Estimates for ideal, clean interfaces

the MgF2(110) (rutile type)/Li(110) interface was studied in ML-estimated r²SCAN+rVV10 (remark: this method failed a lab check: a work of adhesion's change between two substrates), where its work of separation equals 0.81 J/m^2.